Machine-learning estimates, not calculations

{"compound": "zinc-blende GaAs", "system": "In on Ga's site next to interstitial Ni", "method": "ML-HSE06", "binding energy of the complex formed via In_Ga(0) + Ni_i(0) → In_Ga–Ni_i(0) [eV]": 0.08}
{"compound": "diamond", "system": "one Cr atom in an interstitial position next to O on the C sublattice", "method": "ML-HSE06", "remark": "shallow levels aren't counted", "transition level above valence band (+2/+1) [eV]": 0.52}
{"compound": "4H-SiC", "system": "substitutional Bi on the Si sublattice diffusing with a Si vacancy, q = +3", "method": "estimated r2SCAN", "migration enthalpy [eV]": 6.28}
{"compound": "bixbyite Sc2O3", "system": "first-neighbour pair formed by the K_i defect and N at an interstitial site", "method": "ML-HSE06", "remark": "shallow levels aren't counted", "ε(+3/+2) referenced to the valence band edge [eV]": 1.58}
{"compound": "diamond-cubic Ge", "system": "Hf_Ge substitution paired with In at a Ge site", "method": "ML-estimated HSE06", "remark": "shallow levels aren't counted", "(0/-1) level measured from the valence band maximum [eV]": 0.16}
{"compound": "monoclinic ZrO2", "space_group": "P21/c", "system": "interstitial nitrogen beside a Co_i interstitial", "method": "ML-HSE06", "reaction energy gain for Co_i(+3) + N_i(+3) → Co_i–N_i(+6) [eV]": -1.15}
{"compound": "HfZrO4", "space_group": "Pc", "system": "Mg replacing a Hf atom beside Hf in place of one Zr atom, an ordered alloy", "method": "surrogate HSE06", "remark": "shallow levels aren't counted", "depth of the +1/0 level below the CBM [eV]": 4.78}
{"compound": "c-In2O3", "system": "complex of Li on the In site and a Co_i interstitial", "method": "ML-HSE06", "binding energy (positive if they attract) (Fermi level at the conduction band's bottom) [eV]": 2.05}